## hafnium disulfide (HfS2) in R-3m, arsenic dopant on a sulfur site, optimal growth conditions for forming the defect
ML-r2SCAN+rVV10 with HSE06 band edges results
remark: further charges may be stable
defect formation energy with E_F halfway between the VBM and CBM: 1.67 eV

## Ga8Ti in I4/mmm, (301) surface
ML-r²SCAN results
E_vac − E_F: 4.22 eV

## InAs/GaAs0.125Sb0.875 on InSb(001)
ML-HSE06+SOC results
remark: this method failed a lab check
valence band lineup (InAs measured from GaAs0.125Sb0.875): -0.42 eV

## β-Al0.5In0.25Ga1.25O3/β-Ga1.5In0.5O3 heterostructure, pseudomorphic on β-Ga2O3(001)
an ML model of a dielectric-dependent hybrid+SOC results
remark: this method failed a lab check
conduction band lineup (β-In0.5Ga1.5O3 measured from β-Al0.5In0.25Ga1.25O3): -0.53 eV